Estimates, from a fitted model

Columns: ML-estimated band gap [electronvolts]; ML-estimated formation enthalpy [eV/atom]
Y0.2In0.8N: 1.57 -0.44
CsGe0.9Pt0.1Sc3O7: 4.22 -3.16
Tb2Se3 (terbium(III) selenide): 1.77 -2.11
Sb0.7InP0.3: 0.29 -0.20
ErScO3: 5.87 -3.94
Ag4TeS5: 1.29 -0.11
SI: 2.29 0.05
K0.3Rb0.7ClO4: 7.93 -0.74
Hf0.2N0.5O1.8Ta0.5: 2.92 -2.39
CuSiIr3Se7: 0.78 -0.43
In7GaAs0.04P7.96: 1.50 -0.36
EuCdSnSe4: 1.93 -1.06
Tl4GeO4: 2.39 -1.11
Ag8Si0.6Sn0.4S6: 1.46 -0.25
Al0.4Ga1.6NiO4: 3.94 -2.17
CoTa1.95Nb0.05O5.85N0.1: 3.02 -2.67
Ga1.2Cr0.8O3: 3.40 -2.33
Rb0.02Ag0.98ScO2: 3.91 -2.52
SmLa0.3Nd0.7Ta2O8: 4.60 -3.50
Te0.29Se0.71: 1.29 -0.02
Mg2Sn2AsSb3: 0.72 -0.25
SbSe0.9Te0.1Br: 1.80 -0.42
Rb2NaCoCl6: 2.70 -1.77
SbCoO(AsO4): 2.92 -1.44
LiSb3PbO6: 2.83 -1.51
Rb2SnI5.2Cl0.8: 1.39 -1.10
Sn0.12Pb0.94Te0.06Se0.88: 0.15 -0.46
Na2Sc10Tl2O17: 4.29 -3.35
As4Eu9O15 (R3m): 1.81 -2.76
Cs2ZnSn3O8: 3.65 -1.93
In0.87Ga0.13As: 0.49 -0.30
CaZnSr0.97Rh0.03Sb2: 0.60 -0.88